Formula; Space group; Method; Hole effective mass m_h* [m_e]
triclinic Sc₈Ge₆PdPtO₂₈; P1̄; ML-r2SCAN meta-GGA; 5.4
monoclinic CaAl₂Si₃O₁₀·3H₂O; Cc; ML-r2SCAN meta-GGA; 10.4